{"formula": "Si2N2O(010)/Zr5Al3C(0001) interface", "xc": "ML-r²SCAN+rVV10", "remark": "this method failed a lab check", "ideal work of separation [J m-2]": 3.16}
{"formula": "P4/nmm ZrS(001) on Pm-3m LaCd(100)", "xc": "ML-r²SCAN+rVV10", "remark": "this method failed a lab check", "ideal work of separation [J m-2]": 1.52}
{"formula": "BaZnF4(010)/SrAgP(0001) interface", "xc": "ML-r²SCAN+rVV10", "remark": "this method failed a lab check", "ideal work of separation [J m-2]": 0.70}
{"formula": "P63/mmc YSF(0001) on Fd-3m Si(111)", "xc": "ML-r²SCAN+rVV10", "remark": "this method failed a lab check", "ideal work of separation [J m-2]": 1.18}
{"formula": "Si(110)/CaO(100) interface", "xc": "ML-r²SCAN+rVV10", "remark": "this method failed a lab check", "ideal work of separation [J m-2]": 0.96}
{"formula": "Tb(10-10)/YTeF(10-10) (P63/mmc) interface", "xc": "ML-r²SCAN+rVV10", "remark": "this method failed a lab check", "ideal work of separation [J m-2]": 1.21}
{"formula": "Li(110)/Ho2O2Se(01-11) interface", "xc": "ML-r²SCAN+rVV10", "remark": "this method failed a lab check", "ideal work of separation [J m-2]": 0.82}
{"formula": "La2SiO5(100)/SrF2(111) interface, lattice match 3", "xc": "ML-r²SCAN+rVV10", "remark": "this method failed a lab check", "ideal work of separation [J m-2]": 0.70}